Estimated by a model fitted to DFT

alpha-quartz SiO2 in P3221, single Zn atom replacing Si and the Nb-on-Si substitution side by side by ML-estimated HSE06 (remark: shallow levels aren't counted) -> (-1/-2) level measured from the valence band maximum 6.59 eV
In2O3, C_int in the 0 charge state, bixbyite by estimated r2SCAN -> migration barrier 2.07 eV